Surrogate-model predictions

Crystal; Symmetry; System; Method; Result
Y2O3; Ia-3; Cl_O + V_O complex [-1], bixbyite; ML-predicted HSE06; migration barrier 3.13 eV
ZrO2; P42/nmc; vacancy-mediated indium diffusion, tetragonal, on Zr's site, paired with a vacancy of Zr, charge -5; estimated r2SCAN; migration barrier 2.75 eV
3C-SiC; -; diffusion of interstitial vanadium, q=+4; ML-estimated HSE06; migration barrier 2.9 eV
quartz-type GeO2; -; interstitial Mo atoms carrying total charge +2; ML-estimated HSE06; energy barrier for diffusion (excluding formation) 1.11 eV
Nb; Im-3m; K on Nb moving with a neighbouring V_Nb, bcc; ML-r2SCAN; hopping barrier for long-range diffusion 1.34 eV
cubic BN; -; Ca on interstitial sites [+2]; ML-r2SCAN; activation energy for migration 1.77 eV
MoS2; P63/mmc; Y migration by the interstitial mechanism, bulk 2H, charge +3; ML-estimated HSE06; migration energy 1.49 eV
Si3N4; P63/m; Ga migration by the interstitial mechanism, β-phase, charge -1; ML-predicted HSE06; activation energy for migration 0.22 eV
WSe2; -; S in interstitial configuration in the -2 charge state, bulk 2H; ML-predicted r2SCAN; energy barrier for diffusion (excluding formation) 1.44 eV
GaN; P63mc; Ru interstitial carrying total charge +4, wurtzite; estimated r2SCAN; migration enthalpy 2.14 eV
CaF2; Fm-3m; silicon migration by the vacancy mechanism, fluorite-type, on F's site, paired with a vacancy of F, charge -2; ML-r2SCAN; migration energy 2.66 eV
La2O3; P-3m1; interstitially diffusing S, q = 0, hexagonal; ML-r2SCAN; activation energy for migration 0.89 eV
zinc-blende GaAs; -; -1 state of interstitial Re; ML-r2SCAN; migration enthalpy 1.14 eV
Ga2O3; C2/m; N on interstitial sites with charge -3, β-phase; surrogate r2SCAN; hopping barrier for long-range diffusion 1.47 eV
rock-salt MgO; -; substitutional P on the O sublattice diffusing with a O vacancy in the -1 charge state; ML-estimated r2SCAN; kinetic barrier to long-range diffusion 4.91 eV
AlAs; F-43m; interstitial Ni atoms in the +1 charge state, zinc-blende; estimated r2SCAN; hopping barrier for long-range diffusion 0.35 eV
GaP; F-43m; Zr migration by the interstitial mechanism, zinc-blende, charge +4; ML-estimated HSE06; migration enthalpy 2.3 eV
YOF; R-3m; interstitial vanadium diffusion, rhombohedral, +2 charge state; ML-r²SCAN; migration barrier 2.24 eV
CdTe; F-43m; S_i [+2], zinc-blende; estimated r2SCAN; migration enthalpy 0.67 eV
Si; Fd-3m; interstitial Co atom in charge state +2, diamond-cubic; ML-r2SCAN; migration barrier 0.6 eV
θ-Al2O3; -; Cu_Al–V_Al pair, q = -4; ML-r2SCAN; energy barrier for diffusion (excluding formation) 2.21 eV
wurtzite AlN; -; O on the N site paired with a N vacancy with charge +4; surrogate HSE06; migration barrier 2.48 eV
ZnTe; -; Ga on interstitial sites in charge state +3, zinc-blende; ML-HSE06; migration enthalpy 1.07 eV
rhombohedral LiO3Ta; -; vanadium diffusing interstitially, q = +5; ML-estimated DFT-r2SCAN; migration barrier 3.16 eV
Ge; Fd-3m; Ru migration by the interstitial mechanism, diamond-cubic, charge +2; surrogate r2SCAN; hopping barrier for long-range diffusion 0.84 eV
monoclinic HfO2; -; mobile interstitial As in charge state +5; ML-predicted HSE06; migration enthalpy 2.92 eV
α-quartz SiO2; -; +1 state of the interstitial F atom; surrogate r2SCAN; kinetic barrier to long-range diffusion 1.13 eV
ZnS; -; +1 state of Al on interstitial sites, zinc-blende; estimated r2SCAN; migration barrier 1.1 eV
SnO2; P42/mnm; C(Sn) diffusing via V(Sn) carrying total charge -4, rutile; ML-r2SCAN; migration barrier 2.5 eV
orthorhombic Si2N2O; -; +3 state of interstitially diffusing Co; estimated r2SCAN; migration barrier 0.69 eV
cuprite Cu2O; -; mobile interstitial W, q = +3; ML-estimated r2SCAN; kinetic barrier to long-range diffusion 1.03 eV